glassy tantalum-boron-nitrogen-hydrogen (15 at.% Ta, 54 at.% B, 14 at.% N and 17 at.% H, mass density 2.025 g cm⁻³) by ML-DFT-r2SCAN (remark: a learned potential made the glass) => zero-frequency dielectric constant 12.7
monoclinic MgMoO4 (space group P2/c, #13), Mo–Mg exchange defect, charge: 0 by ML-DFT-r2SCAN => E_f (close antisite pair) 3.50 eV
Ag2HgSnTeSe3 (space group Cm) by ML-r2SCAN+rVV10 (remark: without LO-TO splitting) => highest Γ-point phonon frequency 226 1/cm
rhombohedral Sr3Cd3Be2S8 (space group R3m, #160), (20-25) facet by ML-r2SCAN+rVV10 => surface formation energy 0.68 J m⁻²
hexagonal Ba3MnS3 (space group P63/m, #176) by ML-DFT-r2SCAN => shear modulus of elasticity 17.9 GPa
triclinic Fe4(BrS3)3(BrS4)3 (space group P-1, #2) by ML-r2SCAN+U => formation energy per atom -0.21 eV/atom
Bi(0001)/Zr-terminated SrZrO3(101) by ML-r2SCAN+rVV10 with HSE06 band edges => electron barrier height 2.61 eV
Zr3Ru/HfO2 gate stack by ML-DFT-r2SCAN (remark: a learned potential made the glass; this method failed a lab check) => effective work function 3.49 eV
orthorhombic YAsO2S (space group Pnma, #62) by ML-HSE06+D3 => predicted energy gap 2.85 eV
monoclinic Rb2NaBP2 (space group C2/m, #12) by ML-r2SCAN+rVV10 => effective mass (holes) 2.05 m0
Ga(010)/Si2N2O(010) by ML-r2SCAN+rVV10 (remark: this method failed a lab check) => work of separation 1.66 J m⁻²
tetragonal Zr21Nb5Si14N40 (space group I-4m2, #119) by ML-DFT-r2SCAN => predicted energy gap 0.00 eV
tetragonal Ta2IrPt3Si4 (space group P-4m2, #115) by ML-DFT-r2SCAN => shear modulus of elasticity 83 GPa
CuZn(110) on LiCl(001) (rock salt structure) by ML-r2SCAN+rVV10 (remark: this method failed a lab check) => work of separation 0.28 J m⁻²
bilayer ThPBr by ML-r2SCAN+rVV10 (remark: this method failed a lab check) => work of separation 0.250 J m⁻²
monoclinic Sc2Zn28Hg7S38 (space group Cc, #9), (101) facet, from the bulk band edges by ML-r2SCAN+rVV10 => ionization potential (IP) 6.25 eV
monoclinic Ta8AsS (space group C2/m, #12), (11-1) facet by ML-DFT-r2SCAN => surface formation energy 2.03 J m⁻²
trigonal MgBe2·6H2O (space group P321, #150), aluminum-on-beryllium substitution, under the most favorable growth conditions for the defect by ML-r2SCAN+rVV10 with HSE06 band edges (remark: further charges may be stable) => midgap formation energy 1.23 eV
fcc Pt, dilute P impurity by ML-DFT-r2SCAN => solution energy relative to the elemental solute 0.37 eV
Cs2AcBiS4 (space group P2/m) by ML-vdW-DF-cx => predicted energy gap 1.80 eV
glassy tin-antimony (24 at.% Sn and 76 at.% Sb) by ML-r2SCAN+rVV10 (remark: a learned potential made the glass) => formation energy 0.09 eV/atom
HfSe2 monolayer on an AuIn2(111) electrode by ML-r2SCAN+rVV10 with HSE06 band edges (remark: this method failed a lab check) => electron barrier height 0.21 eV
CoTi4N3 (space group P63/mmc) by ML-r2SCAN, quasi-harmonic to first order => average linear CTE at 300 K (r2SCAN) 7.5 10⁻⁶/K
two-layer AlSe by ML-r2SCAN+rVV10 (remark: this method failed a lab check) => work of separation 0.224 J m⁻²